{"compound": "Pmmn Ag3Sn(001) on I41/a BaAu2O4(110)", "method": "ML-r²SCAN+rVV10 with HSE06 band edges", "remark": "this method failed a lab check", "n-type barrier height [eV]": 1.13}
{"compound": "BaAcO2Br", "space_group": "I4mm, tetragonal", "system": "neutral oxygen vacancy, O-rich", "method": "ML-DFT-r2SCAN", "formation energy E_f [eV]": 6.32}
{"compound": "Cr bilayer", "method": "ML-r²SCAN+rVV10", "remark": "this method failed a lab check", "work of adhesion (W_ad) [J/m²]": 0.403}
{"compound": "ordered Mg0.4Cd0.6Cl2", "space_group": "Amm2, orthorhombic", "method": "ML-r²SCAN+U", "remark": "without LO-TO splitting", "highest optical phonon frequency at Γ [cm^-1]": 342}
{"compound": "ZnCo2S4", "space_group": "C2/m, monoclinic", "system": "(010) surface", "method": "ML-DFT-r2SCAN", "valence band maximum below the vacuum level [eV]": 5.50}
{"compound": "bilayer RhOBr", "method": "ML-r²SCAN+rVV10", "remark": "this method failed a lab check", "work of adhesion (W_ad) [J/m²]": 0.275}
{"compound": "TcNiSi2", "space_group": "C2", "method": "ML-DFT-r2SCAN", "G-modulus [GPa]": 106}
{"compound": "CsSbTe2", "space_group": "P21/c, monoclinic", "system": "(100) surface", "method": "ML-r²SCAN+rVV10", "surface energy σ [J/m²]": 0.21}
{"compound": "amorphous Si77Mg23 oxynitride with 40% N", "method": "an ML model of a learned potential", "ρ [g/cc]": 2.71}
{"compound": "SmTa2AlW4O16", "space_group": "P1, triclinic", "method": "ML-r²SCAN+U and HSE06", "static ε_r": 19.1}
{"compound": "Zn3SeS2", "space_group": "Cc, monoclinic", "system": "aluminum at the zinc position", "method": "ML-DFT-HSE06", "remark": "further charges may be stable", "charge-state transition level (+1/0) referenced to the VBM [eV]": 2.97}
{"compound": "amorphous Al36Ge36Se28 (at.%)", "method": "ML-r²SCAN+rVV10", "remark": "a learned potential made the glass", "E [GPa]": 72}